Estimates, from a fitted model

compound | ML-estimated nanoindentation hardness [gigapascals]
Rh3Cu2 | 1.97
AgSn | 1.10
Hf$_{0.22}$Zr$_{0.78}$B$_2$ | 20.1
Al$_5$Y$_3$S$_{12}$ | 4.41
Ni$_3$S (No. 59) | 3.74
AlFe$_4$Ge$_8$ | 6.8
W$_{0.9}$Mo$_{0.1}$C | 28.0
Sc$_2$BRh$_6$ | 6.5
NiZrTe$_5$ | 2.22
LiMg5 | 0.63
Co10SnB8Ir18 | 10.4
Ta$_{0.96}$Re$_{0.04}$ (No. 229) | 2.13
Zr$_2$Sn$_3$Ge$_4$C | 3.87
Cr$_{0.2}$Bi$_{0.8}$Te$_{1.6}$ (No. 12) | 1.08
Bi0.85Er0.15I | 0.69
Te$_2$P$_3$ | 1.65
SmEuYO$_3$ | 7.3
BiFe$_2$ | 2.97
ErFeBSe$_3$ | 3.88
Ti$_2$Al$_{0.9}$Sn$_{0.1}$C | 5.2
Cr$_5$Ge$_3$ (No. 193) | 5.01
Ti$_{1.6}$Pr$_{0.4}$Pt$_2$GaGe | 7.3
Ta0.95Re0.05 | 2.56
Mn$_{2.66}$Rh$_5$B$_{1.95}$Si$_{0.05}$ | 6.1